Machine-learning estimates, not calculations

Task: estimate the ML-predicted r2SCAN+rVV10 result for cubic Ir(110) with a body-centered tetragonal In(110) overlayer.
Answer: work of separation 3.7 J/m²

Task: estimate the ML-predicted r2SCAN+rVV10 result for monoclinic Sr2Ru3O10(10-1) with an AlB2-type YSi2(10-10) overlayer.
Answer: work of separation 4.2 J/m²

Q: What does ML-predicted r2SCAN+rVV10 give for I4/mcm Ir3Si(001) on P6/mmm TaB2(0001)?
A: The work of separation is 6.7 J/m².

Q: What does ML-predicted r2SCAN+rVV10 give for trigonal CaI2(0001) with a B2 YAg(111) overlayer (remark: this method failed a lab check: work of separation)?
A: The work of separation is 0.3 J/m².

Task: estimate the ML-predicted r2SCAN+rVV10 result for Ag(001) on top of ReB2(10−10) (remark: this method has passed no lab check, and failed one on pairs that react).
Answer: work of separation 3 J/m²

Task: estimate the ML-predicted r2SCAN+rVV10 result for MAX-phase V2GaC(0001) with a cubic Mo3Ge(100) overlayer.
Answer: work of separation 5 J/m²

Task: estimate the ML-predicted r2SCAN+rVV10 result for Fm-3m NbC(100) on P63/mmc Ta3AlC2(0001).
Answer: work of separation 4.1 J/m²

Task: estimate the ML-predicted r2SCAN+rVV10 result for cubic CdTe(110) with an orthorhombic SrSn(010) overlayer (remark: this method failed a lab check: work of separation).
Answer: work of separation 0.7 J/m²

Task: estimate the ML-predicted r2SCAN+rVV10 result for rhombohedral KPrO2(10-14) with a hexagonal Ho(10-11) overlayer (remark: this method failed a lab check: work of separation).
Answer: work of separation 1 J/m²

Q: What does ML-predicted r2SCAN+rVV10 give for Al(001) on top of IrSi(011) (remark: this method has passed no lab check, and failed one on pairs that react)?
A: The work of separation is 2.7 J/m².

Q: What does ML-predicted r2SCAN+rVV10 give for R-3m Ti5Al2C3(0001) on P-3m1 Li2CeP2(0001) (remark: this method failed a lab check: work of separation)?
A: The work of separation is 2.4 J/m².

Task: estimate the ML-predicted r2SCAN+rVV10 result for cubic LaMg(100) with a hexagonal NbB2(10-11) overlayer.
Answer: work of separation 2.6 J/m²

Q: What does ML-predicted r2SCAN+rVV10 give for hexagonal Mg(0001) with an antiperovskite Ti3InN(100) overlayer?
A: The work of separation is 2 J/m².

Q: What does ML-predicted r2SCAN+rVV10 give for scheelite-type HfGeO4(001) with an orthorhombic BaCl2(100) overlayer?
A: The work of separation is 0.6 J/m².

Q: What does ML-predicted r2SCAN+rVV10 give for Ce(001) on top of NiSi(111) (remark: this method has passed no lab check, and failed one on pairs that react)?
A: The work of separation is 3.2 J/m².

Task: estimate the ML-predicted r2SCAN+rVV10 result for Pb(111) on TiAl-ended Ti3AlN(001) (antiperovskite structure) (remark: this method has passed no lab check, and failed one on pairs that react).
Answer: work of separation 1.6 J/m²

Task: estimate the ML-predicted r2SCAN+rVV10 result for Pm-3n Nb3Pt(110) on Fm-3m SrCl2(110) (remark: this method failed a lab check: work of separation).
Answer: work of separation 1.1 J/m²

Task: estimate the ML-predicted r2SCAN+rVV10 result for cubic Cs2PtCl6(111) with an orthorhombic Ag3Sn(100) overlayer (remark: this method failed a lab check: work of separation).
Answer: work of separation 0.4 J/m²

Q: What does ML-predicted r2SCAN+rVV10 give for tetragonal BaTe3(001) with a L12 NbRh3(100) overlayer (remark: this method failed a lab check: work of separation)?
A: The work of separation is 2.8 J/m².

Task: estimate the ML-predicted r2SCAN+rVV10 result for P-6m2 ZrTe(10-10) on P-43m Cu3TaSe4(100) (remark: this method failed a lab check: work of separation).
Answer: work of separation 0.6 J/m²

Q: What does ML-predicted r2SCAN+rVV10 give for P3121 BeF2(10-11) on F-43m ZnSe(110)?
A: The work of separation is 0.3 J/m².

Task: estimate the ML-predicted r2SCAN+rVV10 result for orthorhombic GeS(100) with an orthorhombic YGe(001) overlayer (remark: this method failed a lab check: work of separation).
Answer: work of separation 0.9 J/m²

Q: What does ML-predicted r2SCAN+rVV10 give for P6/mmm YGa2(10-11) on I4/mmm La2O2Te(101) (remark: this method failed a lab check: work of separation)?
A: The work of separation is 0.9 J/m².

Task: estimate the ML-predicted r2SCAN+rVV10 result for P63mc MoN(10-10) on P4/mmm TiAlN2(001) [rock salt (100)].
Answer: work of separation 3.6 J/m²